At the ML-r2SCAN+rVV10 level, Cs4K2Te3 [Cm] (remark: without LO-TO splitting) shows a highest optical phonon frequency at Γ of 129 cm^-1.

At the ML-r²SCAN level, BrHN₂Sr₄ [I222] (remark: without LO-TO splitting) shows a highest optical phonon frequency at Γ of 729 cm^-1.

According to ML-r²SCAN, C₆Mn₂N₆Ni [P3̄1m] (remark: without LO-TO splitting) has a highest optical phonon frequency at Γ of 2216 cm^-1.

According to ML-r²SCAN, As₅Ge₂HgNa₃Sr [I4̄] (remark: without LO-TO splitting) has a highest optical phonon frequency at Γ of 267 cm^-1.

According to ML-r2SCAN0, BaO [Fm3̄m] (remark: without LO-TO splitting) has a highest optical phonon frequency at Γ of 151 cm^-1.

According to ML-r2SCAN+U, CeF₆Fr₂K [C2/c] (remark: without LO-TO splitting) has a highest optical phonon frequency at Γ of 410 cm^-1.

At the ML-r²SCAN level, Pb2CuSi2O7 [P42/mnm] (remark: without LO-TO splitting) shows a highest optical phonon frequency at Γ of 1029 cm^-1.

According to ML-r2SCAN+rVV10, Ag3TaSe2S2 [Cmm2] (remark: without LO-TO splitting) has a highest optical phonon frequency at Γ of 374 cm^-1.

According to ML-r2SCAN+D4, C₁₈H₁₈N₂O₆ [P3̄1m] (remark: without LO-TO splitting) has a highest optical phonon frequency at Γ of 3295 cm^-1.

According to ML-r²SCAN, As₄GeSi₂ [Pmmn] (remark: without LO-TO splitting) has a highest optical phonon frequency at Γ of 426 cm^-1.

According to ML-r2SCANh, Al₆CdO₁₈SnSr₆ [R3̄] (remark: without LO-TO splitting) has a highest optical phonon frequency at Γ of 925 cm^-1.

At the ML-r²SCAN level, GeBeGaS3 [P-1] (remark: without LO-TO splitting) shows a highest optical phonon frequency at Γ of 597 cm^-1.

According to ML-r2SCAN+rVV10, C₁₆H₁₁CdIN₂O [P1̄] (remark: without LO-TO splitting) has a highest optical phonon frequency at Γ of 3223 cm^-1.

At the ML-r2SCAN+rVV10 level, Br₈K₃SrTl₃ [R3̄m] (remark: without LO-TO splitting) shows a highest optical phonon frequency at Γ of 154 cm^-1.

At the ML-r2SCAN+U level, RaMnO3 [P63/mmc] (remark: without LO-TO splitting) shows a highest optical phonon frequency at Γ of 695 cm^-1.

At the ML-r2SCAN+U level, FeNb₃O₂₄P₆ [R3] (remark: without LO-TO splitting) shows a highest optical phonon frequency at Γ of 1284 cm^-1.

According to ML-r²SCAN, Cr₃Ni₁₂W [P4/mmm] (remark: without LO-TO splitting) has a highest optical phonon frequency at Γ of 308 cm^-1.

At the ML-r2SCANh level, NaScHfSe4 [P-1] (remark: without LO-TO splitting) shows a highest optical phonon frequency at Γ of 272 cm^-1.

At the ML-r2SCANh level, N₄Zr₃ [P6₃/m] (remark: without LO-TO splitting) shows a highest optical phonon frequency at Γ of 783 cm^-1.

According to ML-r2SCAN+U, Co₃Mg₂O₁₃TiZn₄ [Pm] (remark: without LO-TO splitting) has a highest optical phonon frequency at Γ of 706 cm^-1.

At the ML-r²SCAN level, AlAs₂KRb₂ [P2₁/c] (remark: without LO-TO splitting) shows a highest optical phonon frequency at Γ of 345 cm^-1.

According to ML-r²SCAN, INaNiO₆ [P312] (remark: without LO-TO splitting) has a highest optical phonon frequency at Γ of 711 cm^-1.

According to ML-PBE0, SrPdO3 [F-43m] (remark: without LO-TO splitting) has a highest optical phonon frequency at Γ of 616 cm^-1.

According to ML-r²SCAN, Fe₃Li₅O₈ [Cmc2₁] (remark: without LO-TO splitting) has a highest optical phonon frequency at Γ of 671 cm^-1.